Properties predicted by machine learning

W5Rh6Ge (Immm)
functional: ML-r²SCAN
unscreened plasma energy of the conduction electrons: 4.23 eV

Mn2AgAu8 (C2/m)
functional: ML-r²SCAN
unscreened plasma energy of the conduction electrons: 4.98 eV

Cu3LaGa3 (P63/m)
functional: ML-r²SCAN
unscreened plasma energy of the conduction electrons: 4.03 eV

Sn4ZrRh (P4/mmm)
functional: ML-r²SCAN
unscreened plasma energy of the conduction electrons: 4.17 eV

MgBIrGe (F-43m)
functional: ML-r²SCAN
unscreened plasma energy of the conduction electrons: 4.07 eV

BaZrIr2Mg (I-4m2)
functional: ML-r²SCAN
unscreened plasma energy of the conduction electrons: 3.06 eV

Y14C4N3 (R-3m)
functional: ML-r2SCAN+rVV10
unscreened plasma energy of the conduction electrons: 1.98 eV

MgGe4Te3Ir8Pt2 (P3m1)
functional: ML-r²SCAN
unscreened plasma energy of the conduction electrons: 4.02 eV

Nb2Ni2Al (Cmcm)
functional: ML-r²SCAN
unscreened plasma energy of the conduction electrons: 3.78 eV

BaMnBi3 (Cmcm)
functional: ML-r²SCAN
unscreened plasma energy of the conduction electrons: 3.55 eV

BaNiAgPd2Se2 (P2/m)
functional: ML-r²SCAN
unscreened plasma energy of the conduction electrons: 2.42 eV

Cr2Pd2Pt (C2/m)
functional: ML-r²SCAN
unscreened plasma energy of the conduction electrons: 3.12 eV

MgHf2Sb (P4/mmm)
functional: ML-r²SCAN
unscreened plasma energy of the conduction electrons: 4.29 eV

BaRh4O (P-6m2)
functional: ML-r²SCAN
unscreened plasma energy of the conduction electrons: 4.33 eV

La2Pd2GaSb (P-6m2)
functional: ML-r²SCAN
unscreened plasma energy of the conduction electrons: 3.12 eV

YRe4Cd4 (P42/nmc)
functional: ML-r²SCAN
unscreened plasma energy of the conduction electrons: 3.07 eV